Machine-learning estimates, not calculations

Compound	Functional	Remark	W_sep [J/m2]
Pm-3m BaSnO3(100) on Pm-3m KTaO3(100)	estimated r2SCAN+rVV10	-	1.19
P3121 IrGe4(10-10) on Pnma NiSi(011)	estimated r2SCAN+rVV10	-	2.29
I4/mmm NbPd3(101) on Pm-3m LiTl(110)	estimated r2SCAN+rVV10	-	2.58
TaSb2(10-1)/MgTi2O5(001) junction	estimated r2SCAN+rVV10	this method failed a lab check: work of separation	0.76
I4/mmm MoSi2(101) on R-3m Sr2NBr(0001)	estimated r2SCAN+rVV10	this method failed a lab check: work of separation	0.32
Bi3Se4(0001)/Nb3B4(101) junction	estimated r2SCAN+rVV10	-	2.43
fcc Co(110)/SnO(001) junction	estimated r2SCAN+rVV10	this method failed a lab check: work of separation	1.47
Fe(110) on Nb2C(0001)	estimated r2SCAN+rVV10	this method has passed no lab check, and failed one on pairs that react	5.06
P63/mmc Tl(10-10) on I4/mmm VNi3(101)	estimated r2SCAN+rVV10	-	2.58
Ba3As2O8(01-12)/RuSb2(010) junction	estimated r2SCAN+rVV10	-	0.52
Cr3C2(001)/IrP3(100) junction	estimated r2SCAN+rVV10	this method failed a lab check: work of separation	3.89
KAuO2(011)/Sr2NBr(0001) junction	estimated r2SCAN+rVV10	-	0.48
Ce(111) on Pd-ended PdCoO2(0001) (delafossite structure)	estimated r2SCAN+rVV10	this method has passed no lab check, and failed one on pairs that react	4.84
I41md NbAs(103) on P-6m2 MoC(10-10)	estimated r2SCAN+rVV10	-	2.37
Cmcm NaAlF4(010) on Pm-3m Na3OCl(110)	estimated r2SCAN+rVV10	-	0.59
TiRe(100)/PtSe2(0001) junction	estimated r2SCAN+rVV10	-	2.57
Ta2B(101)/AgGaSe2(101) junction	estimated r2SCAN+rVV10	this method failed a lab check: work of separation	2.56
ScNi2(100)/NbAs2(20-1) junction	estimated r2SCAN+rVV10	-	3.11
P63/mmc Tc(10-10) on P4/mbm Ta3B2(111)	estimated r2SCAN+rVV10	-	5.98
P63/mmc BaNiO3(11-20) on P42/ncm AuI(001)	estimated r2SCAN+rVV10	-	0.37
Immm V3B4(001) on Pm-3m YMg(110)	estimated r2SCAN+rVV10	-	3.17
YGa2(0001)/CsAu(110) junction	estimated r2SCAN+rVV10	this method failed a lab check: work of separation	1.29
LaRh(010)/Hf2Ge(211) junction	estimated r2SCAN+rVV10	-	2.45
LaPt2(110)/NiF2(100) junction	estimated r2SCAN+rVV10	this method failed a lab check: work of separation	1.33